Machine-learning estimates, not calculations

NiS(022̄1)/Nb₂Se(001) junction
functional: estimated r2SCAN+rVV10
separation work: 1.3 J m-2

I-42d CuPN2(100) on P-421m BaTe3(101)
functional: estimated r2SCAN+rVV10
separation work: 1.2 J m-2